# Estimates from a network trained on simulations for possibly hypothetical materials

ML-r2SCAN+U+rVV10 predicts that a (301) slab of tetragonal Cl<sub>5</sub>K<sub>3</sub>Mn (space group I4/mcm) has a surface energy σ of 0.3 J m-2.
ML-HSE06 predicts that a-Si–Al–Sr–O–N (23.1 at.% Si, 12.7 at.% Al, 4 at.% Sr, 42.1 at.% O and 18.1 at.% N) (remark: a learned potential made the glass) has a predicted band gap including tail states of 4.5 eV.
ML-r2SCAN+U gives a neutral O vacancy in Li2NiHfTi2O8 (space group C2/m) (O-rich) a defect formation enthalpy ΔH<sub>f</sub> of 5.8 eV.
ML-r²SCAN gives NiGa on Si(111), with segregated Be an areal energy density of the interface of 0.4 J m-2.
an ML model of a dielectric-dependent hybrid + spin-orbit coupling predicts that the junction between NaSbO<sub>3</sub> and K<sub>x</sub>Ag<sub>1−x</sub>TaO<sub>3</sub> (x = 0.5), strained to LaScO<sub>3</sub> (001) (remark: this method failed a lab check) has a VBO (first layer − the second layer) of -0.6 eV.
ML-r2SCAN+U+rVV10 gives a (100) slab of triclinic F<sub>24</sub>Mg<sub>8</sub>NiZn<sub>7</sub> (space group P-1) (from the bulk band edges) a VBM depth below vacuum of 4.8 eV.
ML-r²SCAN gives tetragonal GaLiS<sub>4</sub>Zn<sub>2</sub> (space group I-42m) (at T = 300 K) a lattice thermal conductivity κ<sub>pure</sub> of isotopically pure material of 17 W/(m K).
ML-r²SCAN predicts that the (11-20) surface of K2LiGaF6 (space group R-3m) has a surface energy σ of 0.4 J m-2.
ML-r²SCAN predicts that a dilute Sn solute in Pd (space group P63/mmc) has an E<sub>sol</sub> relative to the pure solute element of -1.9 eV.
ML-r2SCAN+U gives triclinic Cr<sub>3</sub>O<sub>8</sub>Zn<sub>2</sub> (space group P-1) (remark: without LO-TO splitting) a top zone-centre optical mode of 712 cm^-1.
ML-r2SCAN+rVV10 predicts that SrAl2Si4S12 (space group P4/mcc) has a formation energy of -1.1 eV/atom.
ML-r2SCAN+rVV10 predicts that bilayer FeOCl (remark: this method failed a lab check) has an ideal work of separation of 0.22 J m-2.
ML-r²SCAN gives a (100) slab of tetragonal BeFeGe (space group I4mm) (from the bulk band edges) a VBM depth below vacuum of 4.6 eV.
ML-r²SCAN predicts that a-Sn<sub>24.2</sub>Mg<sub>10.2</sub>Zn<sub>3.4</sub>O<sub>62.1</sub> (remark: a learned potential made the glass) has an ε<sub>s</sub> of 14.
ML-r2SCAN with HSE06 band edges predicts that N<sub>Te</sub> in monoclinic CuSTeY (space group P2<sub>1</sub>/c) (at the allowed chemical potentials that minimize its formation energy) (remark: further charges may be stable) has a defect formation energy E^f for a mid-gap Fermi level of 2.7 eV.
ML-r²SCAN gives tetragonal Ga<sub>2</sub>MnZr (space group P4/mmm) an intraband plasma frequency of 4.2 eV.
ML-r²SCAN predicts that monoclinic Hf<sub>2</sub>MgS<sub>4</sub> (space group C2/m) has a predicted band gap E<sub>g</sub> of 0.0 eV.
ML-r²SCAN gives the (11-20) surface of Al2BP3O12 (space group P63/m) a VBM depth below vacuum of 8.2 eV.
ML-r2SCAN, quasi-harmonic to first order predicts that Rh4OsAg (space group Pmm2) has an α<sub>V</sub>/3 at room temperature (r2SCAN) of 9 ppm/K.
ML-r²SCAN predicts that a-Si–Ti–Y–O–N (20.5 at.% Si, 9.7 at.% Ti, 8.5 at.% Y, 38 at.% O and 23.3 at.% N) (remark: a learned potential made the glass) has an energy of formation (E<sub>form</sub>) of -2.4 eV/atom.
ML-r2SCAN+rVV10 with HSE06 band edges gives single-layer SnS<sub>2</sub> contacted by PtTe (remark: this method failed a lab check) a Schottky barrier height for electrons of 0.3 eV.
ML-RPBE gives the (20-3) surface of Fe2Ni6Au (space group C2/m) a ΔE_O (RPBE) of 0.1 eV.
ML-r²SCAN predicts that YTe/BAs(001) has an areal energy density of the interface of -0.1 J m-2.
ML-r2SCAN+rVV10 gives a (111) slab of MgS<sub>4</sub>Sc<sub>2</sub> thiospinel a surface energy σ of 1.0 J m-2.